Values estimated by a neural network for real and hypothetical materials (not calculations):

Formula, Method, Free energy of segregation to grain boundaries [eV]
Rh alloyed with Hf (T = 500 K), ML-r2SCAN, -0.4